- P-3m1 MgCl2(0001) on P-3m1 BaMg2P2(0001): ML-r²SCAN+rVV10 (remark: this method failed a lab check) work of separation W_sep 0.23 J m-2
- Fm3̄m Co (100)/Cmc2₁ Ca₃Ti₂O₇ (100) stack: ML-r²SCAN+rVV10 (remark: this method failed a lab check) work of separation W_sep 1.26 J m-2
- Tl₂Sr₄N (space group I4₁/amd), neutral point defect V_N, N-rich: ML-DFT-r2SCAN formation energy E_f 1.99 eV
- SbAsC₂Cl₂ (space group Pmmn): ML-DFT-r2SCAN elastic shear modulus 11.6 GPa
- MgScCN₃ (space group R3m): ML-DFT-r2SCAN average electron effective mass 1.26 mₑ
- ScCuBa₂ (space group P4/mmm), (111) facet: ML-r²SCAN+rVV10 work function Φ 2.57 eV
- layered boron nitride-type BN (0001) with a NiAl (110) overlayer: ML-r²SCAN+rVV10 with HSE06 band edges Schottky barrier height for electrons 3.66 eV
- Cs₃BrF₂ (space group P3̄m1): ML-r²SCAN+rVV10 hole effective mass mp* 5.3 mₑ
- I4₁md NbP (103) on R3̄ CaSnO₃ (011̄2): ML-r²SCAN+rVV10 with HSE06 band edges (remark: this method failed a lab check) Schottky barrier height for electrons 1.05 eV
- W₄Cu₂Li₃O₁₆ (space group P1): ML-r²SCAN+U elastic shear modulus 51 GPa
- GaZn₂AlCaS₆ (space group Cmc2₁), neutral point defect V_S, S-rich: ML-r²SCAN+rVV10 formation energy E_f 3.17 eV
- glassy Zr₀.₆Te₀.₄O₂: ML-r²SCAN+rVV10 (remark: a learned potential made the glass) gravimetric density 5.34 g/cm^3